Surrogate-model predictions

Q: What does ML-r2SCAN+rVV10 give for MoB2(10-11) on a Cr3C2(101) substrate?
A: The work of separation is 4.8 J/m^2.